## YHfRu2 (space group Pca21)
ML-r²SCAN results
minimum reflectance of the dip: 42.2 %